Formula, Space group, Case, Functional, Remark, Result
HgCd₂Te₃ (mercury cadmium telluride), I4̄m2, O incorporated on the Te sublattice, ML-r2SCAN+rVV10 with HSE06 band edges, further charges may be stable, transition level above valence band (0/-1) 1.14 eV
a-Ta₀.₅₄Ti₀.₄Sr₀.₀₆O₂.₂₁, -, -, ML-r2SCAN+rVV10, a learned potential made the glass, Young's modulus 96 GPa